| Compound | Symmetry | Method | Estimated band gap [eV] |
|---|---|---|---|
| triclinic Bi2Sc3Se10Si10Y5 | P1 | ML-r2SCAN meta-GGA | 0.03 |